Surrogate-model predictions (not simulated directly):

crystal & space group & theory & elastic stiffness constant C66 [GPa] \\
\hline
La2CoAl4Si2 & I4/mmm & ML-r²SCAN & 69.7 \\